Neural-network predictions for possibly hypothetical materials.

We ran ML-r2SCAN+U+rVV10 shifted to the HSE06 gap on FVH₄P₄O₁₄ (#2) and found that its direct absorption edge (α = 1 μm⁻¹) is 4.9 eV.
When Zn₂Si₂As₃P (#5) is calculated with ML-r2SCAN shifted to the HSE06 gap, the direct absorption edge (α = 1 μm⁻¹) is 2.5 eV.